Estimates from a network trained on simulations for known or invented materials

When La2 Mn1 Ni4 Pd3 (P-6m2) is calculated with ML-r²SCAN, the unscreened plasma energy of free electrons is 2.80 eV. When actinium oxybromide (P4/nmm) is calculated with ML-r2SCAN+U, the volume is 23.7 Å³/atom. We ran ML-r²SCAN on Mo6 Ni1 Sc5 Sr1 (I4cm) and found that its mean sound speed is 2.89 km/s. We ran ML-r2SCAN+rVV10 on amorphous silicon-carbon-nitrogen-oxygen (41 at.% Si, 45 at.% C, 11 at.% N and 3 at.% O, 2.226 g/cm3) (remark: a learned potential made the glass; the potential biases the coordination) and found that its mean coordination is 3.5. We ran ML-r2SCAN+rVV10 with HSE06 band edges on a F dopant on a Te site (F(Te)) in Be1 Hg1 Te2 (I-42d) (under the most favorable growth conditions for the defect) (remark: further charges may be stable) and found that its formation energy with Fermi level at valence band top (charge -1) is 2.72 eV. We ran ML-r2SCAN+U on Al2 Fe1 N1 O6 Sc2 (P6_3mc) and found that its lead of parallel spins over the best other order is -299 meV per magnetic atom. When Th(CO3)(CO4) (P21/c) is calculated with ML-r2SCAN shifted to the HSE06 gap, the birefringence at 589 nm is 0.129. We ran ML-HSE on olivine-type Ca2GeS4 and found that its electronic polarisability is 21.5 Å³ per formula unit. When Ga2 S5 (I4/m) is calculated with ML-r2SCAN shifted to the HSE06 gap + spin-orbit coupling, the refractive index at 589 nm (across c) is 3.22. We ran ML-r²SCAN on As1 Ga2 Hf5 (Pbam) and found that its hydrostatic bulk modulus is 130 GPa. When Ag1 Cu3 Sn2 Ta3 (P-62m) is calculated with ML-r²SCAN, the lowest plasmon is 16.4 eV. We ran ML-r2SCAN+rVV10 on In2 Pt1 S1 (P1) and found that its elastic constant (C11) is 101 GPa.